Within ML-r²SCAN+rVV10, NiHg5 in P-62m is found to have a bulk modulus K of 61 GPa.
MnBAsO in Pmc21, orthorhombic was studied in ML-DFT (r2SCAN), where its bulk modulus K equals 94 GPa.
Within ML-DFT-PBEsol, Ca2NbSe4 in I4/mmm, tetragonal is found to have a bulk modulus K of 63 GPa.
V2BiRe in Fm-3m was studied in ML-DFT (r2SCAN), where its bulk modulus K equals 163 GPa.
Within ML-r²SCAN+rVV10, Fe5Be in Cmmm, orthorhombic is found to have a bulk modulus K of 167 GPa.
Sc3CrC4 in Immm, orthorhombic was studied in ML-DFT (r2SCAN), where its bulk modulus K equals 170 GPa.
Within ML-r²SCAN+U+rVV10, KMnCl3 (potassium manganese chloride) in Pnma, orthorhombic is found to have a bulk modulus K of 30.6 GPa.
Within ML-DFT (r2SCAN), ZrNbSe2 in P-6m2 is found to have a bulk modulus K of 138 GPa.
AgGa5S8 in P-42m, tetragonal was studied in ML-r²SCAN+rVV10, where its bulk modulus K equals 47.4 GPa.
Within ML-DFT (r2SCAN), Ti2Si in Immm, orthorhombic is found to have a bulk modulus K of 138 GPa.
Within ML-DFT (r2SCAN), BaTiZn6Ge3O15 in P4/mmm, tetragonal is found to have a bulk modulus K of 140 GPa.
Zr4AgSn in C2/m, monoclinic was studied in ML-DFT (r2SCAN), where its bulk modulus K equals 106 GPa.
BAu5 in P4/nmm, tetragonal was studied in ML-DFT (r2SCAN), where its bulk modulus K equals 146 GPa.
Within ML-DFT (r2SCAN), RaMgMo3O8 in P42/mcm, tetragonal is found to have a bulk modulus K of 130 GPa.
Within ML-r²SCAN+U, Na2BaCu2O3 in Amm2, orthorhombic is found to have a bulk modulus K of 56 GPa.
Y3VO7 in Cm, monoclinic was studied in ML-DFT (r2SCAN), where its bulk modulus K equals 118 GPa.
Within ML-DFT (r2SCAN), Fr2HgF6 in Fm-3m, cubic is found to have a bulk modulus K of 17.9 GPa.
Within ML-DFT (r2SCAN), MgHfO2(OH)2 in Cm, monoclinic is found to have a bulk modulus K of 101 GPa.
BaLaPt2Si6 in P4mm, tetragonal was studied in ML-DFT (r2SCAN), where its bulk modulus K equals 109 GPa.
Cs2TlRbI6 in Fm-3m, cubic was studied in ML-r²SCAN+rVV10, where its bulk modulus K equals 14.0 GPa.
Within ML-DFT (r2SCAN), Sn3Pt4 in Imm2 is found to have a bulk modulus K of 145 GPa.
Within ML-DFT (r2SCAN), CeCuS2 in P21/c, monoclinic is found to have a bulk modulus K of 74 GPa.
Within ML-DFT (r2SCAN), ScFe4Be8 in I4/mmm, tetragonal is found to have a bulk modulus K of 127 GPa.
ThWSn in P-62m, hexagonal was studied in ML-DFT (r2SCAN), where its bulk modulus K equals 125 GPa.